Neural-network predictions for materials that may not exist

[ML-r²SCAN] LaRh2 in P63/mmc: width of the energy range where the principal components of Re ε differ in sign = 0.000 eV
[ML-r2SCAN+rVV10] CuPd(110) on YB2(10−11) (remark: this method failed a lab check): adhesion energy Wad (capped at twice the metal's surface energy) = 3.32 J/m^2